Surrogate-model predictions

We ran surrogate HSE06 on Ru interstitial with charge 0 in SiC [F-43m] (3C) and found that its kinetic barrier to long-range diffusion is 2.35 eV.